Note: every value here is a machine-learned estimate of the named method's result; none was calculated or measured. Some random noise has been added.

Entry for the Cu(111)/Hf-terminated HfB₂(0001) (aluminium diboride structure) stack with an amount of N equivalent to 0.54 ML between the layers (remark: this method has passed no lab check, and failed one on pairs that react): ML-predicted r2SCAN+rVV10 work of separation = about 2.1 J m-2.
The relaxed separation work that ML-predicted r2SCAN+rVV10 assigns to a layer of Mo(110) on a substrate of V-terminated SrVO₃(001) (cubic perovskite structure) with 12.6 atoms/nm² of O sandwiched between them (remark: this method has passed no lab check, and failed one on pairs that react) is 0.9 J m-2.
When the Rh(001)/ZnGa₂O₄(001) (spinel structure) interface after the addition of 11.6 atoms of N per square nanometre (remark: not checked against measurements) is treated with ML-predicted r2SCAN meta-GGA, the relaxed work of separation (cost per unit area of detaching the film, with the impurity on the more favourable face) is 0.2 J m-2.
The short answer is that the ML-predicted r2SCAN+rVV10 relaxed work of adhesion for Cr(110) on Si₃N₄(101̄0) (β-silicon nitride structure) with 7.3 atoms of B per square nanometre where the two meet (remark: this method failed its lab check) is 2.76 J m-2.
In the ML-predicted r2SCAN+rVV10 description of the Al(001)/Al-terminated AlB₂(0001) (aluminium diboride structure) junction incorporating Mn at a coverage of 0.82 ML (remark: this method has passed no lab check, and failed one on pairs that react), the relaxed work of adhesion is 3.42 J m-2.
For reference, the ML-predicted r2SCAN+rVV10 relaxed film-substrate work of separation for the Pb(111)/NbB(010) (CrB structure) junction incorporating 0.55 ML of B (remark: this method has passed no lab check, and failed one on pairs that react) is about 1.9 J m-2.
According to ML-predicted r2SCAN meta-GGA, the work of separation (relaxed separated slabs minus the joined interface, per unit area, with the impurity on its preferred side) for a film of Cd(0001) on LiTaO₃(112̄0) (lithium niobate structure) with 0.45 ML of N at the interface (remark: not checked against measurements) equals about 0.6 J m-2.
The value we adopt for the ML-predicted r2SCAN meta-GGA interfacial work of separation (both surfaces relaxed, impurity retained by the one that binds it more strongly) of ZrN(110) (rock salt structure) coated with Mo(110), with 9.0e14 atoms/cm² of H at the boundary (remark: not checked against measurements) is 2.4 J m-2.
According to ML-predicted r2SCAN meta-GGA, the work of separation (relaxed separated slabs minus the joined interface, per unit area, with the impurity on its preferred side) for the interface between Al(001) and TaSi₂(112̄1) (C40 structure) containing 3.5 atoms/nm² of B (remark: not checked against measurements) equals 2.25 J m-2.
For the relaxed separation work (lower of the values for leaving the impurity on the film or on the substrate) for Ca(111) deposited over H at 6.9 atoms per nm² on TiN(110) (rock salt structure) (remark: not checked against measurements), the ML-predicted r2SCAN meta-GGA value is about 2.8 J m-2.
For an interface holding C impurities at 2.5e14 cm⁻² between Ir(001) and Y₂O₃(110) (bixbyite structure) (remark: not checked against measurements), the relaxed work of adhesion at the ML-predicted r2SCAN meta-GGA level of theory is 1.31 J m-2.
What does ML-predicted r2SCAN+rVV10 give for the work of separation (relaxed, with the impurity staying on whichever surface gives the lower energy) of an overlayer of Os(0001) on YF₃(001) (β-YF3 structure) with N at 8.0 atoms per nm² at the buried interface (remark: this method failed a lab check: a work of adhesion's change between two substrates)? 0.82 J m-2.
In ML-predicted r2SCAN meta-GGA, the film-substrate work of separation (including relaxation, with the impurity remaining on the surface where it is more stable) associated with Au(111) in contact with BaSO₄(100) (baryte structure) across an interface containing 7.8 Al atoms per square nanometre (remark: not checked against measurements) is 0.63 J m-2.
Result for Ag(111) deposited over 7.5 atoms/nm² of N on Pd₂Si(112̄1) (Fe2P structure) (remark: not checked against measurements), ML-predicted r2SCAN meta-GGA level, work of separation (relaxed, with the impurity staying on whichever surface gives the lower energy): about 0.68 J m-2.
Checked the ML-predicted r2SCAN meta-GGA work of separation (relaxed separated slabs minus the joined interface, per unit area, with the impurity on its preferred side) for a film of Sb(0001) on TaN-terminated TaN(112̄1) (ε-TaN structure) with F at 0.89 monolayer coverage at the interface (remark: not checked against measurements) and got about 0.0 J m-2.
